ML-r2SCAN gives TaMnCoGa in F-43m a static permittivity of 58.5.
ML-r2SCAN predicts that BiFeO3 in R-3 has a static permittivity of 19.0.
ML-r2SCAN gives Na4Al4Ge12Si7 in I-43m a static permittivity of 20.1.
ML-r2SCAN+U, with HSE06's ε∞ gives FePO4 in Cmcm a static permittivity of 12.5.